# Output of a DFT surrogate for real and hypothetical materials (not calculations)

- Tl2HfI4F2 (C2/m): ML-r2SCAN+rVV10 electron effective mass m* 0.80 mₑ
- CaAl2Se3O (P2/c), selenium self-interstitial, optimal growth conditions for forming the defect: ML-r2SCAN with HSE06 band edges (remark: further charges may be stable) formation energy ΔEf with the Fermi level at the center of the bandgap 1.23 eV
- CaY2O4 (Pnma), (100) slab: ML-r2SCAN meta-GGA ionization energy 4.62 eV
- amorphous Hf36Si35Co29 oxide: ML-r2SCAN+rVV10 (remark: a learned potential made the glass) density 5.76 g/cc
- fcc platinum, dilute Cu impurity: ML-r2SCAN meta-GGA heat of solution with respect to the pure elemental solute -0.45 eV
- Ca2Ir2Hf (Immm): ML-r2SCAN, quasi-harmonic to first order average linear CTE at 300 K (r2SCAN) 10.0 ppm/K
- TiGa2Al5 (I4/mmm), (001) slab: ML-r2SCAN meta-GGA surface energy 0.96 J/m²
- Ba2BN2Br (R-3m): ML-r2SCAN+rVV10 (remark: without LO-TO splitting) highest phonon wavenumber at q = 0 (without LO–TO splitting) 1810 cm^-1
- lithium beryllium silicate (I-4): ML-r2SCAN+U electron effective mass m* 0.55 mₑ
- HfIr3 (110) (Pm-3m) on a BiOCl (001) (P4/nmm) substrate: ML-r2SCAN+rVV10 with HSE06 band edges (remark: this method failed a lab check) electron barrier height -0.27 eV
- Sb3Ag on amorphous SiO2: ML-r2SCAN meta-GGA (remark: a learned potential made the glass; this method failed a lab check) effective workfunction Φ_eff 4.25 eV
- CuAu5 (Cmmm), (010) slab: ML-r2SCAN meta-GGA carbon adsorption energy calculated with the r²SCAN functional 4.42 eV
- Rb2Zn3O4 (C2/c): an ML model of an optimally tuned hybrid with spin-orbit coupling predicted VBM–CBM gap 4.18 eV
- Si32.2Y5.7O40.4N21.7 glass: ML-r2SCAN+rVV10 (remark: a learned potential made the glass) energy of formation ΔEf -2.36 eV/atom
- Li2W2O7 (P-1), (010) surface, from the bulk band edges: ML-r2SCAN meta-GGA ionization energy 7.69 eV
- Cs3In4Sc4Sb4 (P-6m2): ML-r2SCAN+rVV10 K0 30.7 GPa